Lab notebook, p. 12: Sr₂SmAsO₆, ML-estimated formation enthalpy = -2.98 eV/atom
Lab notebook, p. 12: CoTe₃, ML-estimated bulk modulus = 100 GPa
Lab notebook, p. 12: GdAs₆, ML-estimated work function φ = 4.80 eV